Machine-learning estimates, not calculations

| Formula | Symmetry | Case | Theory | Result |
|---|---|---|---|---|
| cubic Sc2O3 | Ia-3 | K on Sc's site next to Sb on Sc's site | estimated HSE06 hybrid DFT | complex binding energy for (K(Sc)-Sb(Sc))⁴⁻ from K(Sc)²⁻ + Sb(Sc)²⁻ (> 0 is attractive) -0.7 eV |
| polar orthorhombic hafnium(IV) oxide | Pca21 | S replacing O next to a vanadium interstitial | ML-HSE06 hybrid DFT | complex binding energy for (S(O)-vanadium(i))²⁺ from S(O)⁰ + vanadium(i)²⁺ (> 0 is attractive) 0.35 eV |